| Formula | Space group | System | Method | Remark | Result |
|---|---|---|---|---|---|
| HgP2 | P43212 | O on P's site, in the growth that favours it most | ML-r²SCAN with HSE06 band edges | further charges may be stable | formation energy with Fermi level in mid gap 1.97 eV |
| Sr2Pd4Ge3Bi | P-4m2 | - | ML-r2SCAN meta-GGA | - | shear modulus 24.0 GPa |
| Cu3Au(111) on ZrSiO4(101) (zircon structure) | - | - | ML-r²SCAN+rVV10 with HSE06 band edges | - | electron barrier 3.22 eV |
| Al3YC3 | P63/mmc, No. 194 | - | ML-r2SCAN meta-GGA | - | mean electron effective mass 0.32 m_e |